Surrogate-model predictions

ML-estimated r2SCAN+rVV10 predicts that Mg(0001)/La4Ti3O12(01-12) (remark: this method failed a lab check: work of separation) has a W_sep of 1.1 J m⁻².

ML-estimated r2SCAN+rVV10 gives trigonal GeO2(10-11)/GaF3(10-14) a W_sep of 1.5 J m⁻².

ML-estimated r2SCAN+rVV10 gives Cu(100)/NbSe2(0001) a W_sep of 1.6 J m⁻².

ML-estimated r2SCAN+rVV10 gives C2 Ni5Ge3(100) on Fm-3m LaS(100) a W_sep of 2.1 J m⁻².

ML-estimated r2SCAN+rVV10 gives CuAu3(111)/ScAlO3(110) (remark: this method failed a lab check: work of separation) a W_sep of 0.9 J m⁻².

ML-estimated r2SCAN+rVV10 gives the In(101)–Sc-terminated aluminium diboride-structured ScB2(11−21) interface (remark: this method has passed no lab check, and failed one on pairs that react) a W_sep of 1.8 J m⁻².

ML-estimated r2SCAN+rVV10 gives Zr5Te4(100)/LaTaO4(001) (remark: this method failed a lab check: work of separation) a W_sep of 0.5 J m⁻².

ML-estimated r2SCAN+rVV10 gives TiAl(101) on CaWO4(112) (scheelite structure) (remark: this method failed a lab check: a work of adhesion's change between two substrates) a W_sep of 1.5 J m⁻².

ML-estimated r2SCAN+rVV10 predicts that Mo3Ge(111)/Re(10-10) has a W_sep of 4.8 J m⁻².

ML-estimated r2SCAN+rVV10 predicts that AlB2-type YSi2(11-20)/GeSe(001) (remark: this method failed a lab check: work of separation) has a W_sep of 0.6 J m⁻².

ML-estimated r2SCAN+rVV10 gives Fm-3m NaBr(110) on Fd-3m CoCr2O4(110) a W_sep of 0.8 J m⁻².

ML-estimated r2SCAN+rVV10 gives Fm-3m Na2Te(111) on P63/mmc WSe2(0001) a W_sep of 0.3 J m⁻².